Estimates for ideal, clean interfaces

Q: What does estimated r2SCAN+rVV10 give for P6/mmm NbAu2(11-20) on P-4m2 Si3Ge(110) [diamond structure (100)] (remark: this method failed a lab check: work of separation)?
A: The work of separation is 2.9 J/m².